Estimated by a model fitted to DFT

Q: What does estimated HSE06 give for a strontium atom occupying a hafnium lattice site complexed with a silicon atom occupying an oxygen lattice site in monoclinic hafnia (remark: shallow levels aren't counted)?
A: The (2-/3-) defect level above the top of the valence band is 4.07 eV.

Q: What does ML-predicted HSE06 give for manganese in an interstitial position complexed with a carbon-on-silicon antisite defect in 3C-silicon carbide?
A: The pair binding energy (C_Si^× + Mn_i^••• -> (C_Si-Mn_i)^•••, positive if bound) is 2 eV.